Estimates, from a fitted model

compound | ML-estimated elastic stiffness constant C13 [GPa]
MoSn₂Ta₈ | 123
KLiWO4 | 18.4
B₂GeMo₅ | 193
NaTe₂Tm | 18.7
NaRhS2 (R-3m) | 38.4
MnSi₂ | 73
Y₀.₉₆Gd₀.₀₄ | 21.5
Mg₀.₉₇Mn₀.₀₃O₂H₂ | 8.6